Surrogate-model predictions

ML-r2SCAN+rVV10 predicts that P63/mmc V2AlC(10-10) on Fm-3m Xe(100) (remark: this method failed a lab check: work of separation) has a W_sep of 0.1 J/m². ML-r2SCAN+rVV10 gives a La (001)/tugarinovite-structured MoO2 (−101) stack (remark: this method has passed no lab check, and failed one on pairs that react) a W_sep of 2.9 J/m².